Approximate values from a learned model (not calculations).

La3TaSe2O5 (#72)
functional: ML-r2SCAN+rVV10
elastic constant C12: 62 GPa

TbMg2Co (P-1)
functional: ML-r2SCAN meta-GGA
elastic constant C12: 37 GPa

Ge2NiTiO6 (#148)
functional: ML-r2SCAN+U
elastic constant C12: 132 GPa

NdTi2Al2Ru6 (#119)
functional: ML-r2SCAN meta-GGA
elastic constant C12: 141 GPa